Estimates, from a fitted model

For each compound: ML-estimated formation enthalpy [eV atom⁻¹]; ML-estimated highest optical phonon frequency [cm⁻¹]; ML-estimated melting point [K]; ML-estimated thermal conductivity [W/(m K)]
Cs2F6Te -2.58 535 792 0.68
TeF6 -2.07 734 262 1.9
PbRe2Mn2Li2O11 -1.90 858 1174 1.6
In2K6Se3O12 -1.70 764 1175 1.3
SmNaRb2Cl6 -2.43 270 1025 0.8
Ag2ZrO3 -1.91 655 1489 1.5
Bi2PdS4 -0.38 330 1054 1.4
Na6ZnO4 -1.58 503 1209 3.8
potassium calcium trifluoride -3.74 376 1409 4.4
CoAg2O2 -0.68 523 1297 14
Mg6SiO8 -3.15 724 2295 10
TbNd2Br9 -2.25 195 947 0.53
K2H10SO5 -1.13 3223 483 1.3
K2Na4LaSb3 -0.69 189 1102 1.2
Ta2Yb17 -0.01 139 1061 1.3
SiMg (R-3m) -0.10 374 1156 19